Machine-learning estimates, not calculations

PdCu3(110) [Pm-3m] deposited on Ta2N(10-10) [P-31m] was studied in ML-estimated r2SCAN+rVV10, where its ideal work of separation equals 3.57 J/m^2.
In(101) [I4/mmm] deposited on DyCl3(021) [Cmcm] was studied in ML-estimated r2SCAN+rVV10 (remark: this method failed a lab check: work of separation), where its ideal work of separation equals 0.38 J/m^2.